Estimated by a model fitted to DFT

We ran ML-predicted HSE06 on the As_Si–Mnᵢ center in diamond cubic Si (Fd3̄m, cubic) and found that its binding energy (positive if they attract) (As_Si(+1) + Mn_i(0) + e⁻ → As_Si–Mn_i(0)) is 0.36 eV.